{"formula": "YCu₅ deposited on AlSb (001)", "xc": "ML-r2SCAN", "interface energy [J/m2]": 0.32}
{"formula": "OsO₂ deposited on H-terminated diamond (100)", "xc": "ML-r2SCAN", "interface energy [J/m2]": 1.00}
{"formula": "TiSb₂ deposited on 3C-SiC (110)", "xc": "ML-r2SCAN", "interface energy [J/m2]": 2.22}
{"formula": "Mo₃Si deposited on SiGe (110)", "xc": "ML-r2SCAN", "interface energy [J/m2]": 1.42}
{"formula": "TaNi₂Ga deposited on Si (100)", "xc": "ML-r2SCAN", "interface energy [J/m2]": 0.48}
{"formula": "Ta₃Sn deposited on AlAs (001)", "xc": "ML-r2SCAN", "interface energy [J/m2]": 0.99}
{"formula": "TaB deposited on AlSb (001)", "xc": "ML-r2SCAN", "interface energy [J/m2]": 1.96}
{"formula": "TiCu deposited on Ge (111)", "xc": "ML-r2SCAN", "interface energy [J/m2]": -0.36}
{"formula": "Zr2Pd on ZnO(000-1)", "xc": "ML-r2SCAN", "interface energy [J/m2]": -4.60}
{"formula": "NiAl on CdS(0001)", "xc": "ML-r2SCAN", "interface energy [J/m2]": 0.87}
{"formula": "TiB deposited on AlGaN₂ (0001̄)", "xc": "ML-r2SCAN", "interface energy [J/m2]": -0.25}
{"formula": "Er₃Si₅ deposited on Cd₂SeTe (110)", "xc": "ML-r2SCAN", "interface energy [J/m2]": -0.31}
{"formula": "RhGe deposited on ZnTe (001)", "xc": "ML-r2SCAN", "interface energy [J/m2]": 1.10}
{"formula": "Ta₃Sb deposited on AlGaN₂ (0001)", "xc": "ML-r2SCAN", "interface energy [J/m2]": 0.57}
{"formula": "Cr₃Ga deposited on Si (111), with segregated Sc", "xc": "ML-r2SCAN", "interface energy [J/m2]": 0.42}
{"formula": "TaC deposited on GaSb (110)", "xc": "ML-r2SCAN", "interface energy [J/m2]": 1.43}